Crystal  Space group  Case  Functional  Remark  Result
amorphous Nb47B40P13 oxide  -  -  ML-r2SCAN+rVV10  a learned potential made the glass  Young's modulus 54 GPa
Ir$_{3}$NiCa$_{2}$Sb$_{4}$  P$\bar{4}$m2, #115  -  ML-r2SCAN  -  formation energy -0.5 eV/atom
Se$_{20}$H$_{34}$Os$_{6}$NiO$_{4}$  P$\bar{1}$, #2  -  ML-r2SCAN+rVV10  -  shear modulus 9 GPa
MgTeO$_{4}$  Pmmn, #59  -  ML-r2SCAN+rVV10  -  electron effective mass 0.4 m_e
cubic rubidium iodide (100) on top of cubic zinc chromite (111)  -  -  ML-r2SCAN+rVV10  this method failed a lab check  work of separation 0.6 J/m²
GaAsP (75% P)/Al$_{0.1875}$Ga$_{0.8125}$As$_{0.5}$P$_{0.5}$ heterojunction, pseudomorphic on GaAs(001)  -  -  ML-HSE06 + spin-orbit coupling  this method failed a lab check  electron barrier from the first layer into the second 0.1 eV
FeHgEu$_{2}$O$_{3}$S  P4/nmm, #129  Vac$_{\mathrm{S}}$ (q = 0) defect, S-rich limit  ML-r2SCAN  -  formation energy 2.9 eV
GaMg$_{3}$N$_{3}$  P2/m, #10  Mg$_{\mathrm{i}}$ defect  ML-DD-RSH-CAM  further charges may be stable  transition level above valence band (+1/0) 3.1 eV
Cd$_{6}$MgBa$_{2}$  P$\bar{3}$m1, #164  -  ML-r2SCAN  -  estimated band gap 0.0 eV
HfRhAg$_{3}$O$_{5}$  C222$_{1}$, #20  -  ML-r2SCAN  -  estimated band gap 1.1 eV
BaGe0.5Sn0.5S3/PbSnO3 interface, pseudomorphic on BiAl0.75Lu0.25O3(001)  -  -  an ML model of a dielectric-dependent hybrid + spin-orbit coupling  this method failed a lab check  electron barrier from the first layer into the second 0.5 eV
Ho$_{2}$EuS$_{4}$  Pnma, #62  -  ML-r2SCAN  4f levels left out  estimated band gap 0.1 eV